Calculated results with some random noise added

## diamond-cubic Si (Fd-3m), potassium interstitial migration, singly positive
approximate HSE06 results
3D migration barrier: 1.47 eV

## low quartz (O2Si), (V_O + Ge_Si) complex
approximate HSE06 results
remark: Ge_Si–v_O(+2) may not be converged
(2+/0) level relative to the valence band maximum: 2.51 eV